Estimates, from a fitted model

Columns: ML-estimated average volume per atom [Å³]; ML-estimated θ_D [K]; ML-estimated heat conductivity [W/(m K)]
K2RbFeF6 | 17.2 302 1.74
RhOCl | 16.1 261 14.3
PrB4H2ClO8 | 10.8 470 2.42
B0.4Si0.6 | 12.4 791 25.8
BaYbZn4O7 | 13.2 377 3.51
CdSi4H8Cl2O2 | 15.8 232 1.68
SbSeNF6 [Pbca] | 16.7 176 1.04
AsH8CSeN3O4 | 10.4 278 0.97
K3Al2P3O12 | 13.0 542 2.54
HoPd2Si | 17.1 270 10.2
NaNi0.74Sn1.26O4 | 11.8 459 4.86
NaZr6Br13 | 27 181 1.23
Hf3KO3 | 14.8 345 9.0
Pr0.62Ce0.38Si2Os2 | 17.2 312 16.2
LaFeGe | 21 254 2.68
K2PdBr6 | 30 142 0.78
SrNd2In2O7 | 14.2 424 2.17
Nb4O9Cl8 | 20 242 2.35
LaCaB5O10 | 10.3 622 4.12
Pt7Pd | 15.0 243 62
Ca0.31Sr0.38Ba0.31Cl1.8I0.2 | 29 214 0.69
RbTb2CuS4 [Cmcm] | 24 268 1.44
CaRbCoP2O8 | 13.5 426 2.34
Cu6S9Sb4 [P1] | 20 252 1.21
EuAuGa | 23 187 9.9
RbLiMn2Si4O12 | 12.2 503 2.74
Li3Si2Ir3C5 | 11.2 364 16.4
Rb2Cr3Cu2O23 | 16.5 223 1.88
K2H8C6S2O11 | 11.3 291 1.55
PrYO3 | 14.8 442 2.38
MnGa2H16N4Cl4O4 [C2/c] | 11.2 328 1.61
Eu2Te3CuCl2O16 | 15.1 282 2.63